Surrogate-model predictions

We ran surrogate r2SCAN+rVV10 on the orthorhombic TaNi3 (100)/tetragonal TaRu (101) interface and found that its W_sep is 5.1 J/m2.
We ran surrogate r2SCAN+rVV10 on the orthorhombic HfSi2 (010)/trigonal TiS2 (0001) interface (remark: this method failed a lab check: work of separation) and found that its W_sep is 2.35 J/m2.
We ran surrogate r2SCAN+rVV10 on the hexagonal PdTe (10-10)/tetragonal ZnSnP2 (110) interface (remark: this method failed a lab check: work of separation) and found that its W_sep is 1.07 J/m2.
When the cubic ScPd3 (110)/cubic NbRh3 (110) interface is calculated with surrogate r2SCAN+rVV10, the W_sep is 5.36 J/m2.